These calculated values have been blurred a little, so none is exact.

For C on O's site next to Y on Zr's site in monoclinic ZrO2 (P21/c), the transition level above valence band (0/-1) at the approximate r²SCAN level of theory is 2.86 eV.
In the case of Si replacing Y in cubic Y2O3 (No. 206) (remark: some electrons of Si_Y(-2) may be the host's own), the transition level above valence band (-1/-2) from approximate HSE06 is about 5.26 eV.
For Be_Ge or Be_Si at the Si0.5Ge0.5/Ge(001) heterointerface (0.78·10¹⁴ at./cm²) (remark: the alloy is an ordered stand-in), the approximate r²SCAN segregation energy (from the interior of Si0.5Ge0.5) is -0.48 eV.
Method: approximate r²SCAN; property: metastable transition level above valence band (+5/+4); structure: Al on Zr's site next to C on O's site in monoclinic ZrO2 (P21/c) (remark: the host may rearrange around Al_Zr–C_O(+5); Al_Zr–C_O(+5) may not be converged); value: 2.73 eV.
Next is the Pd2Si/ZnTe(110) contact (remark: this method failed a lab check: a barrier's change between two contacts on one III–V crystal; this method failed a lab check: a barrier's change between two nitrides or other such compounds on Si or Ge), where approximate r²SCAN with HSE06 band edges puts the electron barrier at 1.38 eV.
In the approximate HSE06 description of a Zr–Ca defect pair (Zr_Hf–Ca_Hf) in monoclinic HfO2 (remark: the host may rearrange around Ca_Hf–Zr_Hf(0)), the transition level below conduction band (0/-2) is about 4.47 eV.
The segregation energy at the deepest site for Os in the Mo matrix (T = 400 K), according to approximate r²SCAN, is -1.26 eV.
At the approximate r²SCAN+rVV10 level, the unrelaxed work of separation for monolayer h-BN on Ru(0001) is about 0.49 J/m².
For reference, the approximate HSE06 metastable transition level below conduction band (+1/0) for a H–H defect pair (H_i–H_i) in cubic Y2O3 (No. 206) is 4.05 eV.
Applied to a Zn–S defect pair (Zn_Ga–S_N) in wurtzite GaN (No. 186), approximate r²SCAN gives the lowest energy found relative to the nearest pair (charge 0, 3.74 Å apart) as 0.4 eV.
System: an As-site vacancy in cubic BAs (remark: v_As(0) can rearrange into a lower defect; v_As(-1) can rearrange into a lower defect); functional: approximate HSE06; transition level below conduction band (0/-1): 0.66 eV.
For interstitial O next to interstitial O in hexagonal La2O3 (P-3m1) (remark: the host may rearrange around O_i(+2)), the approximate HSE06 binding energy (positive if they attract) (Fermi level at the host's own trapped hole's level) is -1.52 eV.
Within approximate HSE06, the binding energy (positive if they attract) (between neutral defects) for Al on Zr's site next to La on Zr's site in monoclinic ZrO2 (P21/c) (remark: the host may rearrange around Al_Zr–La_Zr(0)) comes to about 1.9 eV.
Next is MoNi3 on Ge(110) (remark: this method failed its lab check), where approximate r²SCAN with HSE06 band edges puts the hole barrier at about 0.47 eV.
The approximate HSE06 metastable transition level above valence band (+1/0) for Hf on Al's site next to Si on Al's site in θ-Al2O3 (C2/m) is about 4.24 eV.
If you need the migration barrier (along [0 1 0]) for diffusion of O-site N via O vacancies in β-Ga2O3 (q=-1), approximate HSE06 gives about 3.97 eV.
